Estimates, from a fitted model

ML-estimated shear modulus [gigapascals]
nickel dioxide = 55
Eu2C2O7 = 45
Hg3Sb0.9154Y0.0796Bi0.995Te0.01 = 12
MoHoV = 34
Sr0.04Ca0.96S = 42
Mg2Si0.4655Ni0.0245Sn0.5Bi0.01 = 39
Yb2BaFe2O7 = 67
Al1.9Ca0.081Fe2.925Ge0.15Mg0.069O12Si2.85 = 90
Ni3Pt4 = 80
Pt0.96Ir0.04 = 64
WS1.3O0.7 = 52
SnIn = 10
SeS2 = 7.3
molybdenum monocarbide = 240
Fe0.188Sc0.752O = 78
Fe2.85Ti0.15O4 = 60
Mg0.8In0.2B2 = 110
Ba0.99Sr0.01ZrO3 = 100
Ga6P = 36
Pb0.59Bi0.41 = 11
ZrNiF6 (space group R-3) = 25
Mg2Al3Ru = 56
Fe0.87Ni0.13 = 68
BeTiNi2Bi2 = 50
Tm(NiSn)2 = 36
Ba4Bi6O13 = 22
K3FeSb3F21 = 11
MgSb = 23
Ge4Te2PbSe3 = 15
Hf0.94Zr0.06C0.964 (space group Fm-3m) = 190
Mg3Co2Ge3O12 = 80
Mg2Si0.79Sn0.2Sb0.003As0.007 = 44